Estimates for ideal, clean interfaces

Compound, Functional, Remark, Work of separation [J m-2]
Pm-3n V3Sb(110) on I4/mcm Mo5Si3(110), ML-estimated r2SCAN+rVV10, -, 5.4
P63/mmc Co(10-10) on Im-3m Na(100), ML-estimated r2SCAN+rVV10, -, 1.5
hexagonal Ti3Al (20-21)/cubic PbF2 (110), ML-estimated r2SCAN+rVV10, this method failed a lab check: work of separation, 1.8
hexagonal Hf (10-11)/orthorhombic LaRhO3 (100), ML-estimated r2SCAN+rVV10, this method failed a lab check: work of separation, 5.6
P63/mmc Nb2GaC(10-10) on Pm-3m Ba3SnO(110), ML-estimated r2SCAN+rVV10, -, 1
hexagonal TaB2 (10-11)/cubic TiTc (111), ML-estimated r2SCAN+rVV10, -, 4.2
Pt(001) on Mo-ended Mo3Si(001) (A15 structure), ML-estimated r2SCAN+rVV10, "this method has passed no lab check, and failed one on pairs that react", 5.1
Ba (110)–LiCl (001) interface, ML-estimated r2SCAN+rVV10, this method failed a lab check: a work of adhesion's change between two substrates, 0.4
tetragonal Mo5Si3 (101)/cubic GaSb (110), ML-estimated r2SCAN+rVV10, this method failed a lab check: work of separation, 2.2
cubic NbO (110)/orthorhombic ScSi (010), ML-estimated r2SCAN+rVV10, -, 1.6
tetragonal TaRu (110)/trigonal Ti3O (0001), ML-estimated r2SCAN+rVV10, -, 4.9
tetragonal CuAlS2 (101)/orthorhombic InVO4 (010), ML-estimated r2SCAN+rVV10, -, 1.4